Calculated results with some random noise added

approximate HSE06 predicts that silicon at a gallium site beside oxygen on the phosphorus site in zinc-blende GaP has a complex binding energy with E_F at mid-gap of 0.52 eV.

approximate HSE06 gives Al occupying one B site adjacent to the O-on-N substitution in h-BN (space group P63/mmc) a binding energy, neutral complex from neutral partners of 1.95 eV.

approximate HSE06 predicts that an empty La lattice site adjacent to interstitial H in hexagonal La2O3 (space group P-3m1) has a binding energy at E_F = mid-gap of 1.64 eV.

approximate HSE06 gives Be substituting for Al paired with a vacancy left by a missing N atom at nearest-neighbour distance in wurtzite AlN a binding energy (positive if they attract) (between neutral defects) of 4.58 eV.

approximate HSE06 predicts that the Ga_In-H_i complex in bixbyite In2O3 (space group Ia-3) has a binding energy, neutral complex from neutral partners of 0.01 eV.

approximate HSE06 predicts that P substituting for Si beside C replacing a Si atom in 3C-SiC has a binding energy (positive if they attract) (C_Si(0) + P_Si(+1) → C_Si–P_Si(+1)) of -0.17 eV.

approximate HSE06 gives tin at a carbon site beside silicon in place of one carbon atom in C (space group Fd-3m) a binding energy (positive if they attract) (Fermi level at the valence band's top) of -0.7 eV.

approximate HSE06 predicts that a Si atom occupying a Zr site paired with a missing O atom in monoclinic ZrO2 has a binding energy associated with Si_Zr(-1) + v_O(0) → Si_Zr–v_O(-1) of 1.17 eV.

approximate HSE06 predicts that the nearest-neighbour pair of Hf occupying one Al site and substitutional Mg on the Al site in rhombohedral LaAlO3 has a binding energy of the 0 complex of -0.23 eV.

approximate HSE06 gives magnesium on the silicon site next to a Li_i interstitial in α-quartz SiO2 (space group P3221) (remark: the host may rearrange around Li_i(-1)) a binding energy (positive if they attract) (Fermi level at the conduction band's bottom) of 0.96 eV.

approximate HSE06 gives substitutional Si on the Ga sublattice next to a Zn atom occupying a Ga site in CuAu-I ordered InGaAs2 (space group P-4m2) (an ordered alloy) a neutral-state association energy of 1.31 eV.

approximate HSE06 predicts that the F-on-O substitution as a nearest neighbour of the Lu_Hf substitutional defect in baddeleyite-type HfO2 has a binding energy with pair and constituents neutral of 5.67 eV.

approximate HSE06 predicts that Ti at a site normally held by Hf adjacent to the B-on-Si substitution in HfSiO4 (space group I41/amd) (remark: the host may rearrange around B_Si–Ti_Hf(+2)) has a binding energy associated with B_Si(+1) + Ti_Hf(+1) → B_Si–Ti_Hf(+2) of 0.31 eV.

approximate HSE06 predicts that a single O vacancy and one F atom in place of a host O atom side by side in bromellite (BeO) has a binding energy (positive if they attract) (between neutral defects) of 1.12 eV.

approximate HSE06 gives a complex of a Cd atom occupying a Ga site and a vacancy on the N site in hexagonal GaN a binding energy at E_F = mid-gap of 1.7 eV.

approximate HSE06 predicts that the Si_Ga-V_Ga complex in β-Ga2O3 (space group C2/m) (remark: Si_Ga–v_Ga(+2) can rearrange into a lower defect; the host may rearrange around Si_Ga–v_Ga(+2); Si_Ga–v_Ga can rearrange into a lower defect; v_Ga(+1) can rearrange into a lower defect; the host may rearrange around v_Ga(+1); v_Ga can rearrange into a lower defect) has a charge-conserving binding energy for Si_Ga(+1) + v_Ga(+1) → Si_Ga–v_Ga(+2) of -0.26 eV.

approximate HSE06 predicts that a complex of N replacing a P atom and a vacancy on the In site in cubic InP (space group F-43m) (remark: N_P–v_In can rearrange into a lower defect; v_In can rearrange into a lower defect) has a stabilization energy of the pair in N_P(0) + v_In(-2) → N_P–v_In(-2) of 0.48 eV.

approximate HSE06 predicts that Mo at a site normally held by W and the Cl-on-Se substitution on neighbouring sites in bulk 2H-WSe2 has a pair binding energy (Cl_Se(+1) + Mo_W(0) → Cl_Se–Mo_W(+1)) of 0.03 eV.

approximate HSE06 gives the nearest-neighbour pair of Ta occupying one Hf site and H at an interstitial site in HfZrO4 (space group Pc) (an ordered alloy) a stabilization energy of the pair in Ta_Hf(+1) + H_i(-1) → Ta_Hf–H_i(0) of 0.12 eV.

approximate HSE06 predicts that the W_Mo-V_Mo complex in 2H-MoS2 (space group P63/mmc) has a fixed-charge binding energy (q = 0) of 0.16 eV.

approximate HSE06 gives P on Ge's site next to a vacancy of Ge in zinc-blende SiGe (space group F-43m) (an ordered alloy) (remark: P_Ge–v_Ge(-1) can rearrange into a lower defect; the host may rearrange around P_Ge–v_Ge(-1); P_Ge–v_Ge can rearrange into a lower defect; v_Ge(-2) can rearrange into a lower defect) a binding energy of the complex formed via P_Ge(+1) + v_Ge(-2) → P_Ge–v_Ge(-1) of 1.31 eV.

approximate HSE06 gives Al at a site normally held by Zn immediately neighbouring the V_Te defect in ZnTe (space group F-43m) (remark: Al_Zn–v_Te can rearrange into a lower defect; v_Te can rearrange into a lower defect) a stabilization energy of the pair in Al_Zn(+1) + v_Te(+2) → Al_Zn–v_Te(+3) of -1.18 eV.

approximate HSE06 predicts that the Si-on-Al substitution paired with the V_O defect at nearest-neighbour distance in sapphire (Al2O3) (remark: Si_Al–v_O(-3) can rearrange into a lower defect; Si_Al–v_O can rearrange into a lower defect; some electrons of Si_Al(-3) may be the host's own) has a binding energy at E_F = the conduction band's bottom of 2.69 eV.

approximate HSE06 predicts that one H atom in an interstitial position immediately neighbouring a single Al atom replacing Zn in zinc-blende ZnSe has a complex binding energy, Al_Zn(+1) + H_i(-1) → Al_Zn–H_i(0) of 1.33 eV.

approximate HSE06 gives O on As's site next to a vacancy of As in ZB GaAs (remark: O_As–v_As(-2) can rearrange into a lower defect; the host may rearrange around O_As–v_As(-2); O_As–v_As can rearrange into a lower defect; the host may rearrange around O_As(-1); v_As can rearrange into a lower defect) a binding energy for O_As(-1) + v_As(-1) → O_As–v_As(-2) of 0.69 eV.

approximate HSE06 predicts that F occupying one O site directly beside the N-on-O substitution in rock-salt MgO (remark: F_O–N_O(+4) may not be converged) has an association energy for F_O(+1) + N_O(+3) → F_O–N_O(+4) of -0.62 eV.

approximate HSE06 gives a vacancy of Y next to interstitial H in cubic Y2O3 (space group Ia-3) (remark: the host may rearrange around v_Y–H_i(+2); the host may rearrange around v_Y(+1)) a complex binding energy for total charge +2 of 0.71 eV.

approximate HSE06 gives the nearest-neighbour pair of H at an interstitial site and the Si_Ge substitutional defect in germanium an equilibrium binding energy at the valence band's top of 0 eV.